Estimates, from a fitted model

For each compound: ML-estimated band gap [eV]; ML-estimated shear modulus [GPa]; ML-estimated volume per atom [Å³]
Ag0.2O0.8F2 | 2.4 6.0 13.7
Rb3GeBi2Br13 | 2.5 6.1 35
ScSb2Te4Br (C2/m) | 0.65 17 31
SnP1.98Sb0.02S6 | 2.3 14 23
Cd0.13Zn0.87Se | 2.5 26 23
Ba3Bi(PO4)3 | 4.0 32 15.4
Cu0.072V0.108AlSe2 | 1.7 16 25
Cs1.8K0.2Hg3I8 | 2.5 5.3 45
Cd0.17Mg0.83Se | 3.3 17 26
LiBiS1.3O0.7 | 1.3 24 18.9
LiPrSe2 | 2.4 26 24
K2HSCl | 4.8 7.7 26
CsPbI1.75Br1.25 (Pnma, no. 62) | 2.1 6.9 43
Ba1.6Sr0.4GdInSe5 | 2.3 22 29
Nb1.73Mg0.27Pb1.83O6.39 (Fd-3m, no. 227) | 3.4 42 14.0
TmAg0.97Li0.03S2 | 2.5 25 22
GeCoAsSb | 0.34 50 19.4
GeS0.12Se0.88 (Pnma, no. 62) | 1.2 20 23
SrLa2NiO5 | 2.5 62 14.4
BaIn2P3.92As0.08O14 (C2/c, no. 15) | 4.1 39 13.3
Rb2VAgS3.6Se0.4 | 1.7 9 28
BaLaAgTe3 | 1.7 18 34
Cs0.05K0.95SmSe2 | 2.9 23 30
TiCoSb0.94Al0.06 | 1.0 76 16.8
TlSbP2S6 | 2.3 11 24
CuBi(PS3)2 | 1.5 18 21
ErAg3Se3 | 1.1 20 23
Cu3RbSn2O6 | 2.1 35 14.9
Cs2Ge3SnS9 | 2.8 12 28
Rb1.7K0.3ReCl6 | 2.1 7.8 28
Lu(InSe2)3 | 1.4 19 27
TbFeBi6O12 | 2.4 35 15.4